* Mo₂Zn₂P₂O₁₃ (space group R3), Zn diffusion via vacancies, ion charge: 2, path: the easiest: ML-r²SCAN on a learned potential's paths migration barrier 1.18 eV